Neural-network predictions for real and hypothetical materials

[ML-DFT (r2SCAN)] GaVO4 (I-4), (102) slab, from the bulk band edges: ionization energy = 9.0 eV
[ML-hybrid DFT (HSE06)] Li3PaO4 (I4/mmm), (001) slab, from the bulk band edges: ionization energy = 5.3 eV
[ML-DFT (r2SCAN)] Sc4Hf3O12 (P-1), (1-10) slab, from the bulk band edges: ionization energy = 6.9 eV
[ML-DFT (r2SCAN)] ZnBe4O5 (P21), (101) slab, from the bulk band edges: ionization energy = 6.9 eV
[ML-r2SCAN+U] FrCsMnBr2Cl2 (P21), (100) slab, from the bulk band edges: ionization energy = 5.7 eV
[ML-hybrid DFT (HSE06)] CrO2F2 (P21/c), (20-1) slab, from the bulk band edges: ionization energy = 10.2 eV
[ML-hybrid DFT (HSE06)] Cs2ZnO2 (Ibam), (010) slab, from the bulk band edges: ionization energy = 2.9 eV
[ML-hybrid DFT (HSE06)] InPO4 (Cmcm), (170) slab, from the bulk band edges: ionization energy = 9.3 eV
[ML-hybrid DFT (HSE06)] MgSiS3 (Ibam), (100) slab, from the bulk band edges: ionization energy = 7.0 eV
[ML-r2SCAN+U] Sr3HfO5 (P2/c), (011) slab, from the bulk band edges: ionization energy = 4.4 eV
[ML-hybrid DFT (HSE06)] Ba2CaGeS4 (P2/m), (111) slab, from the bulk band edges: ionization energy = 4.3 eV
[ML-hybrid DFT (HSE06)] Fe12Sb2O21 (P2/c), (11-1) slab, from the bulk band edges: ionization energy = 6.5 eV
[ML-hybrid DFT (HSE06)] Cd2Ga6HgSe3S9 (Cc), (010) slab, from the bulk band edges: ionization energy = 6.8 eV
[ML-DFT (r2SCAN)] CaTa2O6 (Pbcn), (010) slab, from the bulk band edges: ionization energy = 8.1 eV
[ML-hybrid DFT (HSE06)] Y6OsI10 (P-1), (010) surface, from the bulk band edges: ionization energy = 4.3 eV
[ML-hybrid DFT (HSE06)] AgGaO2 (P63/mmc), (11-20) slab, from the bulk band edges: ionization energy = 6.0 eV
[ML-DFT (r2SCAN)] CaLa2F8 (C2/m), (111) slab, from the bulk band edges: ionization energy = 8.6 eV
[ML-DFT (r2SCAN)] InRuNbO6 (P-31c), (10-12) surface, from the bulk band edges: ionization energy = 5.7 eV
[ML-r2SCAN+rVV10] C12H6I2Cu2FeN8 (C2/c), (100) slab, from the bulk band edges: ionization energy = 4.7 eV
[ML-r2SCAN+U] Cr2SiO4 (Fddd), (31-1) slab, from the bulk band edges: ionization energy = 5.7 eV
[ML-hybrid DFT (HSE06)] TmTl7O8F8 (R3), (21-31) surface, from the bulk band edges (remark: 4f levels left out): ionization energy = 8.0 eV
[ML-DFT (r2SCAN)] double perovskite Ba2MgTeO6, (111) slab, from the bulk band edges: ionization energy = 4.3 eV
[ML-hybrid DFT (HSE06)] Mg2Zn2SeS3O4 (I-42d), (001) slab, from the bulk band edges: ionization energy = 7.0 eV
[ML-hybrid DFT (HSE06)] Zn2TeS (P-4m2), (112) slab, from the bulk band edges: ionization energy = 5.8 eV